According to ML-r2SCAN with spin–orbit coupling, Y2Ti2O5Se2 (I4/mmm, #139) has a conduction-electron spin splitting of 0.0 meV.

At the ML-r2SCAN with spin–orbit coupling level, B18H14Br4N2O6 (P-1, #2) shows a conduction-electron spin splitting of 0.0 meV.

At the ML-r2SCAN with spin–orbit coupling level, Tl3GeAt4 (I4/mmm) shows a conduction-electron spin splitting of 0.0 meV.

According to ML-r2SCAN with spin–orbit coupling, MgGd2PtO6 (P21/c) has a conduction-electron spin splitting of 0.0 meV.

According to ML-r2SCAN with spin–orbit coupling, Cs2PbBr4 (I4/mmm) has a conduction-electron spin splitting of 0.0 meV.

According to ML-r2SCAN with spin–orbit coupling, Sr3LaTa3O12 (R3m) has a conduction-electron spin splitting of 0.2 meV.

According to ML-r2SCAN with spin–orbit coupling, Ge2SiS4 (P21/c, #14) has a conduction-electron spin splitting of 0.0 meV.

At the ML-r2SCAN with spin–orbit coupling level, Rb3SrF7 (P4/mbm, #127) shows a conduction-electron spin splitting of 0.0 meV.

According to ML-r2SCAN with spin–orbit coupling, Na8CdGe2S9 (Cm, #8) has a conduction-electron spin splitting of 0.0 meV.

At the ML-r2SCAN with spin–orbit coupling level, KCaBiCl6 (P-31c, #163) shows a conduction-electron spin splitting of 0.0 meV.

According to ML-r2SCAN with spin–orbit coupling, C4H3Cl3N2 (P1, #1) has a conduction-electron spin splitting of 0.1 meV.

According to ML-r2SCAN with spin–orbit coupling, Rb2LiTlF6 (Fm-3m, #225) has a conduction-electron spin splitting of 0.0 meV.